Ac3MgAl12Ag3 in I4/m / ML-PBEsol / density 5.65 g/cm³